compound & functional & remark & interfacial work of separation [J m-2] \\
\hline
cubic LaAlO$_3$ (110)/cubic Ge (100) interface & ML-r2SCAN+rVV10 & this method failed a lab check & 1.1 \\